{"formula": "Sr5Ge4", "sg": "P21212", "xc": "ML-r2SCAN meta-GGA", "luminous transmittance of a 10 nm thick film [%]": 28.5}
{"formula": "Li2IrO4", "sg": "C2/m", "xc": "ML-r2SCAN meta-GGA", "net magnetization [T]": 0.003}
{"formula": "CaSb2O6", "sg": "P-31m", "xc": "ML-r2SCAN shifted to the HSE06 gap", "index of refraction at 589 nm for light polarized perpendicular to the c-axis": 1.85}
{"formula": "Ta2Fe3O", "sg": "P3m1, no. 156", "xc": "ML-r2SCAN meta-GGA", "Debye-averaged speed of sound [km s⁻¹]": 3.25}